# Values estimated by a neural network for real and hypothetical materials

| crystal | space group | case | functional | ionization potential [eV] |
|---|---|---|---|---|
| Sr2B5O9(OH) | P21/c | (10-4) surface | ML-r2SCAN+rVV10 | 6.08 |